Estimates, from a fitted model

ML-estimated refractive index
Ga<sub>2</sub>GeO<sub>5</sub> 1.8
MoSPb<sub>2</sub>O<sub>8</sub> 2.1
V<sub>3</sub>NdO<sub>9</sub> 2.1
K<sub>2</sub>Sr<sub>2</sub>Te<sub>12</sub>S<sub>3</sub> 3.6